Estimates for ideal, clean interfaces

We ran ML-predicted r2SCAN+rVV10 on V$_{2}$AlC(0001) [P6$_{3}$/mmc] on AlAs(110) [F-43m] (remark: this method failed a lab check: work of separation) and found that its work of separation W$_{sep}$ is 2.86 J m⁻².

When NbRh$_{3}$(110) [Pm-3m] on Sb$_{2}$S$_{3}$(101) [Pnma] is calculated with ML-predicted r2SCAN+rVV10 (remark: this method failed a lab check: work of separation), the work of separation W$_{sep}$ is 2.59 J m⁻².

When Ca$_{2}$SnO$_{4}$(101) [Pbam] on Ca$_{3}$AsN(100) [Pnma] is calculated with ML-predicted r2SCAN+rVV10, the work of separation W$_{sep}$ is 1.47 J m⁻².

When Y(0001) deposited on C-terminated Ti$_{3}$AlC(001) is calculated with ML-predicted r2SCAN+rVV10 (remark: this method has passed no lab check, and failed one on pairs that react), the work of separation W$_{sep}$ is 2.61 J m⁻².

We ran ML-predicted r2SCAN+rVV10 on CuAu(110) [P4/mmm] on FeNi$_{3}$(110) [Pm-3m] and found that its work of separation W$_{sep}$ is 3.27 J m⁻².

When R-3m CaCN2(01-12) on F-43m YNiSb(110) is calculated with ML-predicted r2SCAN+rVV10, the work of separation W$_{sep}$ is 1.05 J m⁻².

When Pm-3m YbIn(111) on P63/mmc Tm(0001) is calculated with ML-predicted r2SCAN+rVV10, the work of separation W$_{sep}$ is 2.41 J m⁻².

We ran ML-predicted r2SCAN+rVV10 on Cu(001) deposited on NiGe(210) (remark: this method has passed no lab check, and failed one on pairs that react) and found that its work of separation W$_{sep}$ is 2.61 J m⁻².

When SiC(100) [F-43m] on CdZnTe$_{2}$(001) [P-4m2] [zincblende (100)] is calculated with ML-predicted r2SCAN+rVV10, the work of separation W$_{sep}$ is 2.04 J m⁻².

We ran ML-predicted r2SCAN+rVV10 on Ti(0001) [P6$_{3}$/mmc] on Sc$_{5}$Ge$_{3}$(0001) [P6$_{3}$/mcm] and found that its work of separation W$_{sep}$ is 3.33 J m⁻².

When MgB$_{2}$(0001) [P6/mmm] on TaTe$_{2}$(20-1) [C2/m] is calculated with ML-predicted r2SCAN+rVV10, the work of separation W$_{sep}$ is 0.88 J m⁻².

When Ni$_{3}$Sn$_{4}$(001) [C2/m] on Co$_{2}$B(101) [I4/mcm] is calculated with ML-predicted r2SCAN+rVV10, the work of separation W$_{sep}$ is 3.32 J m⁻².